These calculated values have been blurred a little, so none is exact.

The value we adopt for the approximate hybrid DFT (HSE06) metastable transition level above valence band (+3/+2) of P on N's site next to interstitial N in wurtzite GaN (P63mc) (remark: P_N–N_i(+3) has rearranged away from the named sites) is 2.22 eV.
Approximate hybrid DFT (HSE06) predicts the migration barrier (in all three dimensions) for diffusion of interstitial La in bixbyite Y$_2$O$_3$ (charge state +3) to be 1.57 eV.
The approximate DFT (r2SCAN) result for the migration barrier (along [0 0 1]) of diffusion of interstitial Zn in β-Si$_3$N$_4$ (charge state +2) (remark: The lowest form's or the saddle's largest moves, in the smaller cell and then in HSE06, add up to over 0.8 Å, so HSE06's value is less sure) is about 0.3 eV.
Applied to the ($\mathrm{Mg_{Hf}}$–$\mathrm{S_{O}}$) defect complex in monoclinic HfO$_2$ (P2$_1$/c) (remark: Mg_Hf–S_O(+4) may not be converged), approximate hybrid DFT (HSE06) gives the metastable transition level below conduction band (+4/+3) as 3.82 eV.
Checked the approximate hybrid DFT (HSE06) binding energy (positive if they attract) (Fermi level at the conduction band's bottom) for F on O's site next to Zr on Si's site in alpha-quartz SiO2 (P3221) and got about 0.61 eV.
The segregation energy (from the interior of Si0.25Ge0.75) obtained with approximate hybrid DFT (HSE06) for the Ge/Si$_{0.25}$Ge$_{0.75}$(001) heterojunction with an interfacial Ge or Si atom replaced by Sb (sheet concentration of 1.59×10¹⁴ atoms/cm²) (remark: the alloy is an ordered stand-in) is -0.05 eV.
In this work, the lowest energy found relative to the nearest pair (charge +3, 4.78 Å apart) for the ($\mathrm{Sn_{In}}$–$\mathrm{Va_{O}}$) defect complex in bixbyite In$_2$O$_3$ (Ia-3) at the approximate DFT (r2SCAN) level is about -0.2 eV.
